{"formula": "TiIn₆HgNa₈Te₁₆", "sg": "P2/m", "xc": "ML-DD-r2SCANH with spin-orbit coupling", "estimated band gap E_g [eV]": 0.9}
{"formula": "SrF₂ (1 1 0)", "sg": "Fm3̄m", "case": "from the bulk band edges", "xc": "ML-DFT-r2SCAN", "ionization potential (IP) [eV]": 7.6}
{"formula": "Sn₂₃IrRh₃₆", "sg": "R3", "xc": "ML-DFT-r2SCAN", "plasma frequency [eV]": 1.8}
{"formula": "hexagonal Li₃P (0001) deposited on tetragonal Ba₄As₂O (001)", "xc": "ML-r2SCAN+rVV10 with HSE06 band edges", "VBO (Li₃P − Ba₄As₂O) [eV]": -0.1}